Surrogate-model predictions for materials that may not exist (not simulated directly):

With ML-r²SCAN+rVV10 with HSE06 band edges, we obtain for the V(110)/1L GaSe junction (remark: this method failed a lab check) an electron barrier height of 1.46 eV.
Calculations on the (311) surface of ScNi4Pd [F-43m] with ML-RPBE yield an O adsorption energy (RPBE) of -1.09 eV.
With ML-r²SCAN+rVV10 with HSE06 band edges, we obtain for the cubic Cs2ZrCl6(111)/cubic BAs(111)B interface a VBO (film − the substrate) of -2.80 eV.
Calculations on a-Y-Zr-Hf-O (cation ratio Y:Zr:Hf = 53:38:9) with ML-r²SCAN+rVV10 (remark: a learned potential made the glass) yield a density of 5.69 g cm⁻³.
Calculations on CaCl6Na2Sr [R3, #146] with ML-r²SCAN+U+rVV10 yield an effective mass (holes) of 6.7 m_0.
With ML-r²SCAN+rVV10 with HSE06 band edges, we obtain for the Zn(10-10)/1L GaTe junction (remark: this method failed a lab check) an electron barrier height of 0.70 eV.
Calculations on Ca7Cu8NiO16 [Amm2, #38] with ML-r²SCAN+U and HSE06 yield an electronic part of the relative permittivity (ε_el) of 4.69.
With ML-r²SCAN+rVV10, we obtain for Au8CuNi3Pr4 [Cmcm, #63] a B_0 of 115 GPa.
Calculations on Fd-3m LaNi2(100) on P3121 Se(10-10) with ML-r²SCAN+rVV10 (remark: this method failed a lab check) yield a work of separation (WoS) of 3.49 J m-2.
Calculations on a-Hf-Y-Ta-O (cation ratio Hf:Y:Ta = 59:32:9) with ML-r2SCAN meta-GGA (remark: a learned potential made the glass) yield a static relative permittivity of 19.6.
With ML-r2SCAN meta-GGA, we obtain for ErMo2SbO9 [C2/c] an electron effective mass of 2.8 m_0.
With ML-r2SCAN meta-GGA, we obtain for Zn7Ga3Sb3Te3S4 [Cmce] an optical dielectric constant calculated with r2SCAN of 8.7.
With ML-r²SCAN+U, we obtain for Ni2O6RhV [P21/c, #14] an electronic part of the relative permittivity (ε_el) of 10.6.
Calculations on amorphous Hf56Mg23Si21 oxynitride with 50% N with ML-r²SCAN+rVV10 (remark: a learned potential made the glass) yield a modulus of elasticity of 154 GPa.
Calculations on N4PY3 [I-43m, #217] with ML-TASK yield an estimated band gap E_g of 1.16 eV.
Calculations on a-La-Si-Sr-O (cation ratio La:Si:Sr = 48:42:10) with ML-r²SCAN+rVV10 (remark: a learned potential made the glass) yield a density of 4.79 g cm⁻³.
Calculations on LaPO4(010) covered by Ag(001) with ML-r²SCAN+rVV10 with HSE06 band edges yield an electron barrier height of 3.41 eV.
Calculations on B2LaPd2Sb [I4/mmm, #139] with ML-r2SCAN meta-GGA yield a ħω_p of 4.21 eV.
Calculations on a-Te-Si-As (16 at.% Si and 10 at.% As, balance Te) with ML-r²SCAN+D3 (remark: a learned potential made the glass) yield a formation energy per atom (ΔE_f) of 0.07 eV per atom.
Calculations on the hydrogen interstitial in C2Ge3O16Pb3 [P-3, #147] with ML-DD-RSH-CAM (remark: further charges may be stable) yield a (1+/0) defect level above the top of the valence band of 3.60 eV.
Calculations on Ag3HfTi [P4/nmm, #129] with ML-r2SCAN meta-GGA yield a ħω_p of 3.05 eV.
Calculations on Li2O(110) covered by CuAu(101) with ML-r²SCAN+rVV10 (remark: this method failed a lab check) yield an interfacial cleavage energy of 1.01 J m-2.
With ML-r2SCAN meta-GGA, we obtain for Co3Ta2Y [P-3m1, #164] an enthalpy of formation of -0.14 eV per atom.
Calculations on F-43m GaAs(110) on F-43m YNiBi(110) with ML-r²SCAN+rVV10 (remark: this method failed a lab check) yield a work of separation (WoS) of 1.29 J m-2.
Calculations on C20H19ClN2O [P1, #1] with ML-r²SCAN+rVV10 yield an electron effective mass of 7.1 m_0.
With ML-r²SCAN+rVV10, we obtain for P63/m Si3N4(10-10) on C2/c BiO2(111) (remark: this method failed a lab check) a work of separation (WoS) of 2.88 J m-2.
Calculations on monoclinic Nb2O5(001)/orthorhombic Ta3N5(023) with ML-r²SCAN+rVV10 (remark: this method failed a lab check) yield a work of separation (WoS) of 1.38 J m-2.
Calculations on rhombohedral MoS2(0001)/orthorhombic ZrO2(100), coincidence cell 3 with ML-r²SCAN+rVV10 (remark: this method failed a lab check) yield a work of separation (WoS) of 0.39 J m-2.
With ML-r2SCAN meta-GGA, we obtain for I5Mg4P [P21/m, #11] an electronic part of the relative permittivity (ε_el) of 4.68.
With ML-r²SCAN with hybrid band edges, we obtain for a Sm0.5Ga0.5O0.91N0.39/GaN gate stack (remark: a learned potential made the glass; this method failed a lab check; 4f levels left out) a CBO (insulator − the semiconductor) of 0.73 eV.
With ML-r2SCAN meta-GGA, we obtain for Fr3GeF7 [P4/mbm] an electron effective mass of 0.45 m_0.
With ML-r²SCAN+rVV10 with HSE06 band edges, we obtain for the HfN(100)/1L MoSSe (S side down) junction (remark: this method failed a lab check) an electron barrier height of 0.36 eV.